However they are worded, all statements below give machine-learned estimates of the named method's results, not calculations or measurements. Some random noise has been added.

We consider a complex of a Zn interstitial defect and a Fe interstitial defect in 4H-carborundum (P63mc), for which the ML-HSE06 pairing energy (energy cost of separating the pair) for neutral defects is about 1.9 eV.
System: Ag on Zn's site next to B on Zn's site in wurtzite ZnO (P63mc); functional: ML-HSE06; complex binding energy (neutral defects, positive = bound): 2.8 eV.
ML-HSE06 predicts the pairing energy (positive = bound) for neutral pair from neutral constituents for a cadmium–iron defect pair (Cd(Ge)–Fe(i)) in zincblende SiGe (F-43m, modeled as an ordered alloy) to be 1.6 eV.
With ML-HSE06, the association energy (energy released on pairing) for neutral pair from neutral constituents for a Pt interstitial paired with a Zr interstitial (Pt_{i}–Zr_{i}) in zinc-blende Si0.5Ge0.5 (an ordered alloy) is about 1.2 eV.
